# Properties predicted by machine learning (not simulated directly)

Compound; Symmetry; Method; Remark; Highest phonon wavenumber at q = 0 (without LO–TO splitting) [cm⁻¹]
CeGa2C3O11; P-1; ML-r2SCAN; without LO-TO splitting; 1482
ordered Hf0.5Ti0.5O2; No. 19; ML-r2SCAN; without LO-TO splitting; 817
molybdenum oxide Mo4O11; No. 9; ML-r²SCAN+U; without LO-TO splitting; 980
mercury titanium oxide HgTi2O5; No. 63; ML-HSE06; without LO-TO splitting; 859